Machine-learning estimates, not calculations

cubic LaZn(110) on top of tetragonal ThOTe(001) | ML-estimated r²SCAN+rVV10 (remark: this method failed a lab check: work of separation) | work of separation W$_{sep}$: 1.01 J/m2
orthorhombic Ca$_{2}$Sn(001) on top of tetragonal LaCuOSe(101) | ML-estimated r²SCAN+rVV10 | work of separation W$_{sep}$: 1.07 J/m2
cubic Laves phase PrPt$_{2}$(110) on top of layered antiperovskite Na$_{4}$OI$_{2}$(001) | ML-estimated r²SCAN+rVV10 (remark: this method failed a lab check: work of separation) | work of separation W$_{sep}$: 0.62 J/m2
Pm-3m HoTl(110) on Pm-3m YbHg(111) | ML-estimated r²SCAN+rVV10 | work of separation W$_{sep}$: 1.82 J/m2
I4/m Ti5Se4(110) on Pnma Ni2Si(101) | ML-estimated r²SCAN+rVV10 | work of separation W$_{sep}$: 1.88 J/m2
cubic HfO$_{2}$(111) on top of tetragonal MgH$_{2}$(100) | ML-estimated r²SCAN+rVV10 | work of separation W$_{sep}$: 0.95 J/m2
rhombohedral RhF$_{3}$(01$\bar{1}$2) on top of hexagonal LiO(0001) | ML-estimated r²SCAN+rVV10 | work of separation W$_{sep}$: 1.27 J/m2
cubic LiCl(100) on top of tetragonal Sr$_{3}$Ti$_{2}$O$_{7}$(001) | ML-estimated r²SCAN+rVV10 | work of separation W$_{sep}$: 0.53 J/m2
Co(0001) on Al-ended AlB2(0001) (aluminium diboride structure) | ML-estimated r²SCAN+rVV10 (remark: this method has passed no lab check, and failed one on pairs that react) | work of separation W$_{sep}$: 4.36 J/m2
cubic SrTiO$_{3}$(100) on top of cubic Rb$_{2}$S(110) | ML-estimated r²SCAN+rVV10 | work of separation W$_{sep}$: 0.92 J/m2
P63/mcm Ti5Si3(10-10) on I4/mmm In(101) | ML-estimated r²SCAN+rVV10 | work of separation W$_{sep}$: 2.69 J/m2
C15 MgCu$_{2}$(111) on top of trigonal CaMg$_{2}$As$_{2}$(0001) | ML-estimated r²SCAN+rVV10 (remark: this method failed a lab check: work of separation) | work of separation W$_{sep}$: 1.44 J/m2
P42/mnm MoO2(001) on Pm-3m Ba3SnO(100) | ML-estimated r²SCAN+rVV10 | work of separation W$_{sep}$: 1.66 J/m2
orthorhombic SnS(100) on top of β-TeO$_{3}$(01$\bar{1}$2) | ML-estimated r²SCAN+rVV10 | work of separation W$_{sep}$: 1.72 J/m2
hexagonal Hf(10$\bar{1}$0) on top of tetragonal FePt(001) | ML-estimated r²SCAN+rVV10 | work of separation W$_{sep}$: 5.39 J/m2
fcc Cu(110) on top of tetragonal MoSi$_{2}$(101) | ML-estimated r²SCAN+rVV10 | work of separation W$_{sep}$: 3.27 J/m2